A fitted model's guesses:

compound	symmetry	functional	B/G
orthorhombic TiMn2B4	Immm	ML-DFT (r2SCAN)	1.10
tetragonal Mg2NbRh5B2	P4/mbm	ML-DFT (r2SCAN)	2.2